| Crystal | Symmetry | Functional | Cohesive energy [eV/atom] |
|---|---|---|---|
| Rb2KPaSe4 | P2/m, monoclinic | ML-r2SCAN+rVV10 | 4.11 |
| Nb4In6CoCu | P6/mmm, hexagonal | ML-DFT (r2SCAN) | 4.08 |
| LaAl3Ge3 | R-3, rhombohedral | ML-DFT (r2SCAN) | 4.15 |
| Sr7MnCr14O51 | C2/c, monoclinic | ML-DFT (r2SCAN) | 5.15 |
| BaSc4Ga5 | P4/mmm, tetragonal | ML-DFT (r2SCAN) | 3.80 |
| VFe2Co3Sn6 | P4/mmm, tetragonal | ML-DFT (r2SCAN) | 3.87 |
| Li2SbTe3 | C2/m | ML-DFT (r2SCAN) | 2.63 |
| BaY2Pd9 | P4/mmm, tetragonal | ML-DFT (r2SCAN) | 4.62 |
| Cr5GeAs4 | I4/m, tetragonal | ML-DFT (r2SCAN) | 3.54 |
| SrMg4O5 | P-1 | ML-DFT (r2SCAN) | 5.08 |
| Dion–Jacobson layered perovskite RbPb2Nb3O10 | - | ML-DFT (r2SCAN) | 5.83 |
| LiMgP | P6_3mc, hexagonal | ML-DFT (r2SCAN) | 3.06 |
| Sr2Ca2Ti2HgMoO12 | R3, rhombohedral | ML-DFT (r2SCAN) | 5.71 |
| Sc4Ni2Pt | R-3m, rhombohedral | ML-DFT (r2SCAN) | 5.05 |
| AsF3 | P6_3, hexagonal | ML-r2SCAN+rVV10 | 3.68 |
| Mg2Be(CN2)3 | Pc, monoclinic | ML-r2SCAN+rVV10 | 5.62 |
| MgNb2SnP2C7 | P-6m2, hexagonal | ML-DFT (r2SCAN) | 6.12 |
| Sc6RuPd2 | P-62m | ML-r2SCAN+rVV10 | 5.10 |
| Ba3Sc3In2P6O25 | Cm, monoclinic | ML-DFT (r2SCAN) | 5.89 |
| ScRhPtAu | I-4m2, tetragonal | ML-DFT (r2SCAN) | 5.45 |
| Be3In6Te6Se10S2 | Pc | ML-r2SCAN+rVV10 | 3.39 |
| La2YSbO7 | Imma, orthorhombic | ML-DFT (r2SCAN) | 6.36 |
| CaHfNi2 | P-3, trigonal | ML-DFT (r2SCAN) | 4.70 |
| SrIr2SnP | P4/nmm | ML-DFT (r2SCAN) | 5.29 |
| Ti4Co2Cu4PdAu | Fm-3m, cubic | ML-DFT (r2SCAN) | 4.55 |
| Li3LaYSiB12 | Fm-3m | ML-DFT (r2SCAN) | 5.45 |
| Y5Rh2 | P-3, trigonal | ML-DFT (r2SCAN) | 5.08 |
| Y4Mg7Ga8Ge7N26 | Cm, monoclinic | ML-DFT (r2SCAN) | 4.67 |
| Co2NiGa6 | P-3m1, trigonal | ML-DFT (r2SCAN) | 3.61 |
| SrIn3(BO3)4 | R-3m | ML-DFT (r2SCAN) | 5.71 |
| AlZn3P2N6 | P6/mmm, hexagonal | ML-DFT (r2SCAN) | 4.15 |
| Bi2ZrTe5 | Cmcm | ML-r2SCAN+rVV10 | 3.45 |